Machine-learning estimates, not calculations

Compound & Space group & System & Theory & Remark & Result \\
\hline
o-hafnia & Pca2$_1$ & complex of the hafnium vacancy and an aluminum-on-hafnium substitution & ML-DFT-HSE06 & shallow levels aren't counted & (2−/1−) thermodynamic transition level above the valence band edge 1.95 eV \\
diamond (carbon) & - & complex of a silicon substitutional and a gallium substitutional & ML-predicted DFT-HSE06 & shallow levels aren't counted & acceptor ionization energy (1−/0) 2.72 eV \\